# Machine-learning estimates

ML-r2SCAN+D4 gives In₂S₄Sn (Cmcm, orthorhombic) a mean lattice thermal conductivity with one isotope of each element at 300 K by the Boltzmann equation in r2SCAN of 1.15 W/(m K).
ML-DFT-r2SCAN predicts that NbV3Zn6In2 (Pmmm) has an estimated band gap of 0.00 eV.